{"formula": "Cu3V", "sg": "#123", "xc": "ML-r2SCAN", "ρ_0λ along the best axis [×10⁻¹⁶ Ω m²]": 8.9}
{"formula": "Si2IrIn2B2", "sg": "#65", "xc": "ML-r2SCAN", "interband contribution to ε_2 at 1 eV": 26.9}
{"formula": "Zn2Zr8Si", "sg": "Pm-3m", "xc": "ML-r2SCAN", "transverse speed of sound [km s⁻¹]": 2.64}
{"formula": "copper tungsten sulfide", "sg": "#121", "case": "evaluated at temperature T = 300 K", "xc": "ML-r2SCAN+rVV10", "κ_L [W/m-K]": 7.4}